ML estimates for real and hypothetical materials.

crystal, symmetry, system, theory, remark, (+/0) CTL below the CBM [eV]
Er2HfS5, #62, F substituting for S, ML-r²SCAN with HSE06 band edges, further charges may be stable; 4f levels left out, 0.02
ScIn3S4, #9, Ni substituting for Sc, ML-r²SCAN+rVV10 with HSE06 band edges, further charges may be stable, 1.30
Rb3Ag2H6Cl, #15, Cl-site vacancy, ML-r²SCAN+rVV10 with HSE06 band edges, further charges may be stable, 1.07
ScAlO3, P63cm, N on O's site, ML-r²SCAN with HSE06 band edges, further charges may be stable, 4.42
ordered Hf0.5Zr0.5IN, #25, I-site vacancy, ML-r²SCAN+rVV10 with HSE06 band edges, further charges may be stable, 0.16
TaON, C2/m, Cr on Ta's site, ML-HSE06, further charges may be stable, 2.55
B4CO4, Cmc21, O vacancy, ML-r²SCAN with HSE06 band edges, further charges may be stable, 4.66
La2O3, #12, Cl substituting for O, ML-HSE06, further charges may be stable, 0.39
BaSc2Si2O8, #15, Sn substituting for Sc, ML-DD-RSH-CAM, further charges may be stable, 2.97
BaMgF4, #36, S substituting for F, ML-r²SCAN with HSE06 band edges, further charges may be stable, 6.01
arsenopyrite-type RuSbS, -, S-site vacancy, ML-HSE06, further charges may be stable, 0.88
Sr3Al2P4, C2/c, P vacancy, ML-DD-RSH-CAM, further charges may be stable, 0.46
Sb2TeSe2, #160, Br substituting for Se, ML-HSE06, further charges may be stable, 0.00
LiMg2AlSe4, #121, Mg on the Li site, ML-HSE06, further charges may be stable, 0.11
Ca3HfZr2N6, #12, Ni substituting for Ca, ML-r²SCAN with HSE06 band edges, further charges may be stable, 1.21
ordered In0.25Ga0.75As, #215, Si substituting for Ga, ML-HSE06, further charges may be stable, 0.00
InSb2Se4Cl, #12, Cl on the Se site, ML-HSE06, further charges may be stable, 0.00
BS, #166, Cl substituting for S, ML-HSE06, further charges may be stable, 1.32
AgBi2S3Cl, #11, Cl-site vacancy, ML-DD-RSH-CAM, further charges may be stable, 0.01
CuAlGeS4, #82, Sn substituting for S, ML-r²SCAN with HSE06 band edges, further charges may be stable, 1.97
InS2SbO9, #15, Cl substituting for O, ML-HSE06, further charges may be stable, 2.57
ordered Al0.5Ga0.5As, #160, Ga-site vacancy, ML-r²SCAN with HSE06 band edges, further charges may be stable, 1.11
YScO3, #185, Zr substituting for Sc, ML-HSE06, further charges may be stable, 0.73
orthorhombic MgSnN2, -, Ga substituting for Sn, ML-r²SCAN with HSE06 band edges, further charges may be stable, 2.06
GeAsSe, #52, Cl substituting for Se, ML-HSE06, further charges may be stable, 0.77
Sr2Ta2O7, #12, O-site vacancy, ML-r²SCAN with HSE06 band edges, further charges may be stable, 2.45
Bi4Nb2O11, #2, W substituting for Nb, ML-HSE06, further charges may be stable, 0.72
Cu3POSe3, Cm, Zn on Cu's site, ML-r²SCAN with HSE06 band edges, further charges may be stable, 0.10
C7H10Ga3FNO12P3, #2, P-site vacancy, ML-DD-RSH-CAM, further charges may be stable, 3.66
K2PaF7, #15, F-site vacancy, ML-HSE06, further charges may be stable, 1.46
BaS2, #15, P substituting for S, ML-r²SCAN+rVV10 with HSE06 band edges, further charges may be stable, 2.20
RaBe2S3, #164, Ra on the Be site, ML-r²SCAN with HSE06 band edges, further charges may be stable, 2.72